Values estimated by a neural network for real and hypothetical materials (not calculations)

[ML-r2SCAN+U] La2Gd3TlFe4O15 (space group I41/a): electron effective mass = 1.05 m_e
[ML-r2SCAN+U] SrNbRuO5 (space group C2/c): electron effective mass = 1.59 m_e
[ML-r2SCAN] AsP7W8O40 (space group P21): electron effective mass = 4.0 m_e
[ML-r2SCAN] Zr2SrBaO6 (space group I-42m): electron effective mass = 0.61 m_e
[ML-r2SCAN] MgDy2O4 (space group Pn-3): electron effective mass = 0.47 m_e
[ML-r2SCAN] TaNa3F8 (space group C2/c): electron effective mass = 21.9 m_e
[ML-r2SCAN+rVV10] AlSmSF4 (space group I4/m): electron effective mass = 1.12 m_e
[ML-r2SCAN+rVV10] Zn4Mn6K5Cl25 (space group P21/m): electron effective mass = 0.72 m_e
[ML-r2SCAN] SnTiO4 (space group Pnc2): electron effective mass = 2.19 m_e
[ML-r2SCAN] GaAgRaF6 (space group P-31c): electron effective mass = 0.54 m_e
[ML-r2SCAN] Ga2SrGeO6 (space group C2/c): electron effective mass = 0.39 m_e
[ML-r2SCAN+U+rVV10] Hg3Tl2Br6Cl2 (space group R-3m): electron effective mass = 0.56 m_e
[ML-r2SCAN, without spin-orbit coupling, over all directions] Sn2BiLi3O8 (space group P43212): electron effective mass = 0.49 m_e
[ML-r2SCAN+rVV10] C8H8Br2N4O2Re (space group C2/c): electron effective mass = 9.9 m_e
[ML-r2SCAN+rVV10] Cs4BaNaLiCaI10 (space group P-1): electron effective mass = 0.69 m_e
[ML-r2SCAN] Al2BeSiN4 (space group Pc): electron effective mass = 0.43 m_e